Estimates, from a fitted model

The ML-estimated electrical resistivity characteristic of Zr4Co0.1Rh1.9O is 320 μΩ-cm.
The ML-estimated electrical resistivity characteristic of VCeP3 is 230 μΩ-cm.